Li5Mn3Cr3GeO12 [P-1] by ML-r²SCANh => electronic permittivity 4.11
Ca₃FeInO₆ [R3m] by ML-r²SCAN+U and HSE06 => electronic permittivity 3.79
CsVHP₃O₁₀ [C2/c] by ML-hybrid DFT (HSE06) => electronic permittivity 2.59
PuZnPO [R-3m] by ML-r²SCAN+U and HSE06 => electronic permittivity 8.7
LaBO3 [Imma] by ML-PBE0 => electronic permittivity 3.41
Gd₆Mo₃S₅O₁₀ [P-1] by ML-DFT (r2SCAN) => electronic permittivity 7.09
NaRaSb [P-62m] by ML-r²SCAN and r²SCAN+rVV10 => electronic permittivity 8.4
NaZn2AlTe4 [I-4] by ML-DFT (r2SCAN) => electronic permittivity by r2SCAN 6.62
Ca₂MgNiTe₂Pb₂O₁₂ [Cmcm] by ML-hybrid DFT (HSE06) => electronic permittivity 4.27
SrBi2WO7 [P21/c] by ML-DFT (r2SCAN) => electronic permittivity 4.92
Hf(AsO₄)F [C2/m] by ML-DFT (r2SCAN) => electronic permittivity 3.30
SrScAlHfO6 [P21] by ML-DFT (r2SCAN) => electronic permittivity by r2SCAN 4.10